These notes report only estimates from a machine-learned model of what the named methods would give, not calculations or measurements. Some random noise has been added.

Result for tungsten(110) bonded to Ta-terminated tantalum nitride (0001) (tungsten carbide structure) with an amount of chlorine equivalent to 0.86 ML in between (remark: not checked against measurements), ML-predicted r²SCAN level, separation energy per unit area (after relaxation, impurity kept on the side that minimizes the energy): 0.9 J/m².
For the dopant-decorated vacancy GeV in Si with an interstitial palladium atom attached, we find the ML-predicted HSE06 attachment energy (one extra neutral interstitial joining a neutral cluster, positive if bound) to be 4.3 eV.
Evaluating the solute segregation energy (energy with the dopant at its preferred interface site less that with it in the semiconductor) for erbium on silicon(110) with arsenic on a host lattice site at the interface (remark: an idealized interface) with ML-predicted r²SCAN gives -1.4 eV.
Q: What is the ML-predicted HSE06 binding energy (positive if they attract) (between neutral defects) for interstitial Au next to interstitial Ta in BN (F-43m)? A: 3.1 eV.
The entry for the Ca_Si–Nᵢ complex in diamond cubic silicon records the ML-predicted HSE06 binding energy (positive if they attract) (between neutral defects) as 2.2 eV.
As for the tungsten digermanide/germanium(111) interface with a single magnesium atom replacing Ge (remark: an idealized interface), the segregation energy (negative when the best interface site is more stable than a site inside the semiconductor) with ML-predicted r²SCAN comes out at about -1.7 eV.
